A fitted model's guesses.

[ML-r2SCAN+rVV10] Rb2Li2NbCu2Cl10 [No. 2]: average electron effective mass = 8.0 m_0
[ML-r2SCAN+rVV10] Ge6H11C6N3O2 [Aea2]: average electron effective mass = 0.98 m_0
[ML-r²SCAN] Hg2MgO2(SO4) [No. 2]: average electron effective mass = 0.52 m_0
[ML-r2SCAN+rVV10] Sr2N2S [No. 15]: average electron effective mass = 1.02 m_0